ML estimates for known or invented materials.

crystal & symmetry & case & method & remark & result \\
\hline
KTl$_{2}$ScF$_{6}$ & P2$_{1}$/c & - & ML-DFT-r2SCAN & - & electron effective mass m* 0.79 mₑ \\
Sr3Be2O5 & Immm & (110) surface, from the bulk band edges & ML-DFT-r2SCAN & - & IP 4.27 eV \\
ThNbGe$_{2}$ & Pnma & Th–Ge exchange defect, charge: 0 & ML-DFT-r2SCAN & - & site-exchange energy for two neighboring atoms 3.79 eV \\
TiWFe$_{3}$Be & P6$_{3}$mc & - & ML-DFT-r2SCAN & - & K$_{0}$ 178 GPa \\
I222 Ag2BaSnSe4(001) on P63mc CdSe(11-20) & - & - & ML-r2SCAN+rVV10 & this method failed a lab check & separation work 0.48 J m⁻² \\
ZnGeAs2 & I-42d & S on As's site, in the growth that favours it most & ML-r2SCAN with HSE06 band edges & further charges may be stable & defect formation energy E^f for a mid-gap Fermi level 1.15 eV \\
Zr$_{3}$B$_{2}$N$_{2}$ & P6$_{3}$/mmc & - & ML-DFT-r2SCAN & - & elastic shear modulus 190 GPa \\
a-SiO$_{2}$/a-HfO$_{2}$ interface with Ac–Te oxide interlayer (cation ratio 50:50) & - & - & ML-DFT-r2SCAN & a learned potential made the glass; this method failed a lab check; the HfO2 is largely crystalline & threshold voltage shift -0.660 V \\
Pd$_{2}$W & Cmme & - & ML-DFT-r2SCAN & - & predicted band gap 0.00 eV \\
CuNi$_{2}$Se$_{4}$ (331) & Fd$\bar{3}$m & - & an ML model of the study of adsorption in HSE06 (starting from r2SCAN's structures) & - & HSE06 adsorption energy of O 1.89 eV \\
Li$_{4}$HI$_{5}$ (010) & Pnnm & from the bulk band edges & ML-r2SCAN+rVV10 & - & IP 6.51 eV \\
HfP2Se6 & R3 & - & an ML model of an optimally tuned hybrid with spin-orbit coupling & - & predicted band gap 2.72 eV \\